## single-layer ZrSe2/Sb(0001) interface
ML-r²SCAN+rVV10 with HSE06 band edges results
remark: this method failed a lab check
E_c − E_F at the interface: 0.21 eV

## WO3(−101) with an Al(001) overlayer
ML-r²SCAN+rVV10 results
remark: this method failed a lab check
separation work: 1.25 J m⁻²

## PrB3O6 [Ibam]
ML-r²SCAN, quasi-harmonic to first order results
α_V/3 at 300 K (r2SCAN): 4.6 ppm/°C

## IrRh2Y3 [No. 164], (11-22) slab
ML-GGA-PBEsol results
work function φ: 3.27 eV

## a-(Al2O3)0.46(SiO2)0.54
ML-HSE06 results
remark: a learned potential made the glass
predicted E_g including tail states: 5.58 eV

## Au7Pd [No. 225], (111) slab
ML-r²SCAN results
surface energy γ: 0.97 J m⁻²

## Bi4Pb7S11Se2 [No. 61]
ML-r²SCAN results
G-modulus: 20.2 GPa

## Hf2CoO5 [No. 63]
ML-r²SCAN results
average LTC at 300 K excluding isotope scattering, from r2SCAN Boltzmann transport calculations: 7.5 W/m-K